Estimated by a model fitted to DFT

According to surrogate r²SCAN+rVV10, P6/mmm SrPd5(10-10) on P63/mmc Tl(10-11) has a separation work of 2.68 J/m².

According to surrogate r²SCAN+rVV10, TaNi3(010) deposited on ScTe(10-10) has a separation work of 2.26 J/m².

According to surrogate r²SCAN+rVV10, Nb3Pt(111) deposited on Ag(111) has a separation work of 2.79 J/m².

According to surrogate r²SCAN+rVV10, TaO2(110) deposited on Ta3Al2C(100) has a separation work of 2.72 J/m².